cubic Ca-Ga compound CaGa2 (space group Fd-3m) was studied in ML-r²SCAN, where its A^U equals 0.078.

Within ML-GGA-PBEsol, Ba4SnGe3 (space group Pmm2) is found to have a ρ of 5.52 g cm⁻³.

monoclinic strontium indium oxide SrIn2O4 (space group C2) was studied in ML-r²SCAN+rVV10, where its phonon cutoff frequency equals 631 cm-1.

tetragonal Ba2Mg2Sb2O (space group I4/mmm) was studied in ML-r²SCAN+rVV10, where its ρ equals 5.18 g cm⁻³.

Within ML-r²SCAN, orthorhombic Ni-Zn-Al compound Ni2Zn2Al (space group Imma) is found to have a C11 of 239 GPa.

Within ML-HSE, rhombohedral K3TeO3F3 (space group R3) is found to have an estimated minimum vertical band gap in the presence of SOC of 4.83 eV.

monoclinic Al2TiSn3Sb2O16 (space group P2) was studied in ML-r²SCAN, where its E-modulus equals 281 GPa.

Within ML-r²SCAN, amorphous Fe0.47Zr0.07B0.46 (remark: a learned potential made the glass) is found to have an average coordination number of 11.2.

monoclinic MnW(PO4)2 (space group P2_1/m) was studied in ML-r²SCAN+U, where its speed of longitudinal sound waves equals 4.42 km/s.

Within ML-r²SCAN+rVV10, F-43m AlP(100) on Fm-3m MgO(100) is found to have an interface dipole potential of 2.35 eV.

Within ML-r²SCAN, tetragonal magnesium palladium platinum boride Mg2Pd4Pt2B (space group I4/mmm) is found to have an imaginary part of the dielectric constant due to interband transitions at 0.5 eV of 28.5.

Within ML-r²SCAN+rVV10, orthorhombic copper manganese americium selenide CuMnAm2Se5 (space group Cmc2_1) is found to have a ρ of 7.99 g cm⁻³.

triclinic Bi2MgGeO6 (space group P1) was studied in ML-r²SCAN, where its A^U equals 2.9.

Within ML-r²SCAN shifted to the HSE06 gap, orthorhombic potassium osmium oxide K3OsO5 (space group Cmcm) is found to have a Δn (long-wavelength limit) of 0.179.

Within ML-r²SCAN, Co11Rh2Sr3 (space group P-62m) is found to have a Fermi-level spin polarization magnitude of 60.1 %.

Within ML-r²SCAN, orthorhombic cesium tungsten oxide Cs2WO4 (space group Pnma) is found to have a lattice contribution to the static dielectric constant of 4.41.

monoclinic Al-Ga-Cu-Ag compound AlGa3Cu8Ag3 (space group P2/m) was studied in ML-r²SCAN, where its cohesive energy including spin-orbit coupling equals 3.51 eV/atom.

orthorhombic V2Co8B4Ir5Pt2 (space group Imma) was studied in ML-r²SCAN, where its dip reflectivity R_dip equals 57.7 %.

Within ML-r²SCAN+SOC, orthorhombic lead indium telluride PbIn4Te7 (space group Pmn2_1) is found to have a spin-splitting parameter α of the conduction band of 0.5215 eV Å.

Within ML-r²SCAN, rhombohedral Nb-Pt compound Nb6Pt7 (space group R-3m) is found to have a S-wave velocity VS of 2.76 km/s.

Within ML-r²SCAN, rhombohedral Ca3TeO6 (space group R-3) is found to have a specific heat cv at 298 K of 0.561 J/g·K.

Within ML-HSE, the (100) surface plane of orthorhombic cesium manganese bromide CsMnBr3 (space group Pnma) (from the bulk band edges) is found to have an EA of 2.35 eV.

Within ML-r²SCAN, hexagonal Ti-Ta-Ni compound Ti3TaNi12 (space group P-6m2) is found to have a DOS(EF) of 0.297 per eV per atom.

Within ML-r²SCAN, Pt8AuRe5 (space group C2/m) is found to have a cohesive energy including spin-orbit coupling of 5.86 eV/atom.

Within ML-r²SCAN, cubic strontium terbium oxide SrTb2O4 (space group Fd-3m) (for T = 300 K) is found to have a median lifetime of the phonons responsible for heat conduction of 45 ps.

orthorhombic neodymium rhodium oxide NdRhO3 (space group Pnma) was studied in ML-r²SCAN+SOC, where its valence-band spin splitting Δv equals 0.00 meV.

The (211) surface plane of cubic manganese rhodium sulfide MnRh5S8 (space group F-43m) (from the bulk band edges) was studied in ML-HSE, where its EA equals 4.82 eV.

orthorhombic barium lanthanum silver selenide BaLaAgSe3 (space group Pnma) was studied in ML-r²SCAN+rVV10, where its estimated logarithmic volume derivative of the minimum direct bandgap equals 1.22 eV.

Within ML-r²SCAN, Fe6Ga2B (space group C2/m) is found to have an energy of the lowest non-ferromagnetic order relative to the ferromagnetic state of 48 meV per magnetic atom.

Within ML-r²SCAN, cubic Cs3Cu3Se4I2 (space group F-43m) is found to have a ρ of 4.70 g cm⁻³.

orthorhombic AgGaP2Se6 (space group Pbca) (for T = 300 K) was studied in ML-r²SCAN+rVV10, where its heat-carrier mean free path (median) equals 18.5 nm.

Within ML-r²SCAN+U, orthorhombic barium lanthanum chromium oxide BaLa2CrO5 (space group Immm) is found to have a volume magnetization μ0M of 0.002 T.